Approximate values from a learned model (not calculations)

We ran ML-r²SCAN on GaP3O9 [P21/c, monoclinic] (at a temperature of 300 K) and found that its median lifetime (heat carriers) is 5.1 ps.
When NaSnO5As [C2/c, monoclinic] (at a temperature of 300 K) is calculated with ML-r²SCAN, the median lifetime (heat carriers) is 4.2 ps.